At the ML-r2SCAN meta-GGA level, Ni2CuF6 [Pbcn, #60] shows a min(E_non-FM) − E_FM of -32 meV per magnetic atom.
At the ML-r²SCAN+U level, Cu2Na2Rb4CsO9 [C2/m, #12] shows a min(E_non-FM) − E_FM of -1 meV per magnetic atom.